{"formula": "BaAg4O3", "sg": "P4/mmm", "case": "(100) surface, from the bulk band edges", "xc": "ML-HSE", "ionization potential [eV]": 5.07}
{"formula": "BaCaZnTe3", "sg": "Pnma", "case": "(121) surface, from the bulk band edges", "xc": "ML-r²SCAN+rVV10", "ionization potential [eV]": 4.88}
{"formula": "RaB₂O₄", "sg": "R-3c, no. 167", "case": "(10-14) facet, from the bulk band edges", "xc": "ML-HSE", "ionization potential [eV]": 6.90}
{"formula": "barium titanium oxide (BaTi₄O₉)", "sg": "P2/c, no. 13", "case": "(100) facet, from the bulk band edges", "xc": "ML-HSE", "ionization potential [eV]": 7.12}
{"formula": "AlPSe2S2", "sg": "C2", "case": "(100) surface, from the bulk band edges", "xc": "ML-r²SCAN+rVV10", "ionization potential [eV]": 6.30}
{"formula": "La₂V₃BO₁₂", "sg": "Pnma, no. 62", "case": "(013) facet, from the bulk band edges", "xc": "ML-HSE", "ionization potential [eV]": 8.50}
{"formula": "barium nickel vanadium oxide (BaNiV₂O₇)", "sg": "P-1, no. 2", "case": "(010) facet, from the bulk band edges", "xc": "ML-r²SCAN", "ionization potential [eV]": 6.92}
{"formula": "Li2LaGdO4", "sg": "Ibam", "case": "(021) surface, from the bulk band edges", "xc": "ML-r²SCAN", "ionization potential [eV]": 4.73}
{"formula": "CoNbSbO₆", "sg": "P2₁2₁2, no. 18", "case": "(010) facet, from the bulk band edges", "xc": "ML-r²SCAN+U+rVV10", "ionization potential [eV]": 7.21}
{"formula": "BaNi₂(PO₄)₂", "sg": "R-3, no. 148", "case": "(01-12) facet, from the bulk band edges", "xc": "ML-r²SCAN+U", "ionization potential [eV]": 6.80}
{"formula": "magnesium indium sulfide (MgIn₂S₄)", "sg": "Pnma, no. 62", "case": "(100) facet, from the bulk band edges", "xc": "ML-r²SCAN", "ionization potential [eV]": 7.02}
{"formula": "Ge2SiAs3", "sg": "C2/m", "case": "(20-1) surface, from the bulk band edges", "xc": "ML-HSE", "ionization potential [eV]": 5.03}
{"formula": "Be₃TeSe₂", "sg": "Cc, no. 9", "case": "(33-1) facet, from the bulk band edges", "xc": "ML-HSE", "ionization potential [eV]": 6.05}
{"formula": "calcium zirconium oxide (CaZrO₃)", "sg": "R-3, no. 148", "case": "(11-20) facet, from the bulk band edges", "xc": "ML-r²SCAN", "ionization potential [eV]": 6.88}
{"formula": "lutetium niobium chloride (LuNb₆Cl₁₈)", "sg": "R-3, no. 148", "case": "(0001) facet, from the bulk band edges", "xc": "ML-r²SCAN+rVV10", "ionization potential [eV]": 5.42}
{"formula": "BaSr2Ca3SiI8", "sg": "Pbam", "case": "(211) surface, from the bulk band edges", "xc": "ML-r²SCAN+rVV10", "ionization potential [eV]": 3.56}